Calculated results with some random noise added

Crystal & System & Theory & Transition level above valence band (-2/-4) [eV] \\
\hline
polar orthorhombic HfO2 & Sr on Hf's site next to Sr on Hf's site & approximate HSE06 & 1.56 \\